Within ML-HSE06 on a learned potential's paths, V_{S} migration in RhRbSeS in R3m, No. 160 (ion charge: -2, path: the easiest) is found to have a diffusion barrier of 1.4 eV.

V_{Au} migration in Au7Mo in P-6m2, No. 187 (path: the easiest) was studied in ML-r2SCAN on a learned potential's paths, where its diffusion barrier equals 0.5 eV.